ML-PBEsol+U predicts that radium ruthenium oxide (Ra₄Ru₃O₁₀) [Cm] has a total infrared intensity of 16064 km/mol.
ML-r2SCAN+rVV10 and r2SCAN gives Cs₆SeS₅ [C2/m] a total infrared intensity of 1703 km/mol.
ML-r2SCAN predicts that MnCu₂Sr₂O₂Se₂ [I4/mmm] has a total infrared intensity of 4176 km/mol.
ML-r2SCAN and PBEsol+U gives FeAg₄Si₂S₇ [C2] a total infrared intensity of 4100 km/mol.
ML-r2SCAN+U and HSE06 gives ruthenium vanadium oxide (RuVO₄) [Cmcm] a total infrared intensity of 6901 km/mol.
ML-r2SCAN gives La₃NSe₃ [Pnma] a total infrared intensity of 5104 km/mol.
ML-r2SCAN gives barium chromium bismuth oxide (Ba₃CrBiO₆) [R3̄] a total infrared intensity of 8856 km/mol.
ML-r2SCAN predicts that Co₂AgPS₄ [I4̄2m] has a total infrared intensity of 2180 km/mol.